Rough figures, taken from calculations and perturbed at random

According to approximate HSE06 hybrid DFT, Y on Hf's site next to interstitial H in monoclinic HfO2 (P21/c) has an E_b (positive if bound) for neutral defects of 5.22 eV. According to approximate HSE06 hybrid DFT, a B-for-C substitution neighboring a vanadium-for-Si substitution in 4H-SiC has an E_b (positive if bound) for Fermi energy at the conduction band edge of -0.92 eV.